Machine-learning estimates, not calculations

1. polar orthorhombic HfO2 (Pca21), Ca replacing a Hf atom next to substitutional Nb on the Hf sublattice: ML-estimated HSE06 (remark: shallow levels aren't counted) transition level below conduction band (-2/-3) 1.19 eV